Estimated by a model fitted to DFT

formula & functional & remark & result \\
\hline
Ga(001)/Ca4As2O(101) stack & ML-predicted r2SCAN+rVV10 & this method failed a lab check: work of separation & work of interfacial separation 1.25 J/m^2 \\
Ca3SiO(110)/SnSe2(0001) stack & ML-predicted r2SCAN+rVV10 & - & work of interfacial separation 1.35 J/m^2 \\
MoN(10-10)/SrHg(100) stack & ML-predicted r2SCAN+rVV10 & - & work of interfacial separation 2.19 J/m^2 \\
CuTe(001)/TaS3(10-1) stack & ML-predicted r2SCAN+rVV10 & - & work of interfacial separation 0.24 J/m^2 \\
P63/mmc Ti(10-11) on Pm-3m TlCl(110) & ML-predicted r2SCAN+rVV10 & this method failed a lab check: work of separation & work of interfacial separation 1.82 J/m^2 \\
CsAu(110)/BaZrN2(001) stack & ML-predicted r2SCAN+rVV10 & - & work of interfacial separation 0.54 J/m^2 \\
La(001)/α-cristobalite-structured SiO2(101) & ML-predicted r2SCAN+rVV10 & this method failed a lab check: a work of adhesion's change between two substrates & work of separation (WoS) 0.26 J/m^2 \\
Ni3Se2(11-20)/MgAl2O4(110) stack & ML-predicted r2SCAN+rVV10 & this method failed a lab check: work of separation & work of interfacial separation 1.38 J/m^2 \\